{"compound": "PbHf2O5", "space_group": "P-1", "method": "ML-DFT-r2SCAN", "r2SCAN-calculated ε_inf": 4.81}
{"compound": "Ca2HfTiN4", "space_group": "No. 99", "method": "ML-DFT-HSE06", "high-frequency relative permittivity": 6.48}
{"compound": "Sr4Ca2Zr2SnO12", "space_group": "No. 5", "method": "ML-DFT-r2SCAN", "r2SCAN-calculated ε_inf": 3.76}
{"compound": "Al2SiO5", "space_group": "No. 15", "method": "ML-DFT-r2SCAN", "r2SCAN-calculated ε_inf": 3.01}
{"compound": "Ga2Zr5O13", "space_group": "No. 10", "method": "ML-r2SCANh", "high-frequency relative permittivity": 4.08}
{"compound": "Rb2SnCl6", "space_group": "No. 128", "method": "ML-DFT-HSE06", "high-frequency relative permittivity": 2.78}
{"compound": "RaLaV2O6", "space_group": "No. 129", "method": "ML-r2SCAN+U and HSE06", "high-frequency relative permittivity": 6.03}
{"compound": "K2Y2USe6", "space_group": "No. 6", "method": "ML-DFT-r2SCAN", "r2SCAN-calculated ε_inf": 5.17}
{"compound": "Ba2MgAs2", "space_group": "No. 147", "method": "ML-DFT-HSE06", "high-frequency relative permittivity": 7.71}
{"compound": "Ba3ZrO5", "space_group": "No. 9", "method": "ML-DFT-r2SCAN", "r2SCAN-calculated ε_inf": 4.06}
{"compound": "Ba2CoWO6", "space_group": "No. 182", "method": "ML-HSE06, on the structure from r2SCAN+U", "high-frequency relative permittivity": 4.37}
{"compound": "SrCo2O4", "space_group": "No. 62", "method": "ML-r2SCAN+U", "high-frequency relative permittivity": 6.61}
{"compound": "Nd2CoMnO6", "space_group": "P21/c", "method": "ML-r2SCAN+U and HSE06", "high-frequency relative permittivity": 5.64}
{"compound": "Li2V2SiPd3S11", "space_group": "P-1", "method": "ML-r2SCAN and r2SCAN+rVV10", "high-frequency relative permittivity": 6.67}
{"compound": "SmZn3As3", "space_group": "No. 99", "method": "ML-DFT-r2SCAN", "r2SCAN-calculated ε_inf": 13.8}
{"compound": "Sr3GdRhO6", "space_group": "No. 167", "method": "ML-DFT-r2SCAN", "high-frequency relative permittivity": 4.50}
{"compound": "SrSc2TiS6", "space_group": "P21/c", "method": "ML-DFT-HSE06", "high-frequency relative permittivity": 7.29}
{"compound": "Zn8Te7S", "space_group": "No. 216", "method": "ML-DFT-r2SCAN", "high-frequency relative permittivity": 7.56}
{"compound": "LiInSe2", "space_group": "No. 141", "method": "ML-DFT-r2SCAN", "high-frequency relative permittivity": 8.8}
{"compound": "Ti7Ge3O20", "space_group": "No. 65", "method": "ML-DFT-HSE06", "high-frequency relative permittivity": 5.37}
{"compound": "Cd5Ge2Te5Se2", "space_group": "No. 5", "method": "ML-r2SCAN and r2SCAN+rVV10", "high-frequency relative permittivity": 9.6}
{"compound": "SeOF2", "space_group": "P21", "method": "ML-r2SCAN and r2SCAN+rVV10", "high-frequency relative permittivity": 2.72}
{"compound": "CsSiPS4", "space_group": "No. 62", "method": "ML-DFT-HSE06", "high-frequency relative permittivity": 3.84}
{"compound": "SnNb2O7", "space_group": "Pnna", "method": "ML-DFT-HSE06", "high-frequency relative permittivity": 4.47}
{"compound": "BaCuBS3", "space_group": "No. 4", "method": "ML-DFT-HSE06", "high-frequency relative permittivity": 4.67}
{"compound": "ErRuO4", "space_group": "No. 2", "method": "ML-DFT-r2SCAN", "r2SCAN-calculated ε_inf": 8.5}
{"compound": "RaY2O4", "space_group": "Pnma", "method": "ML-r2SCAN0", "high-frequency relative permittivity": 3.66}
{"compound": "InGaAg2B2O7", "space_group": "No. 166", "method": "ML-DFT-r2SCAN", "high-frequency relative permittivity": 3.96}
{"compound": "AgCuP2O6", "space_group": "No. 15", "method": "ML-DFT-HSE06", "high-frequency relative permittivity": 2.83}
{"compound": "Cu2Pt3O8", "space_group": "No. 12", "method": "ML-DFT-HSE06", "high-frequency relative permittivity": 6.33}
{"compound": "Sn3TeSe2", "space_group": "No. 62", "method": "ML-r2SCAN and r2SCAN+rVV10", "high-frequency relative permittivity": 18.0}
{"compound": "NbTe2I2", "space_group": "No. 12", "method": "ML-HSE06, on the structure from r2SCANh", "high-frequency dielectric constant (HSE06)": 7.77}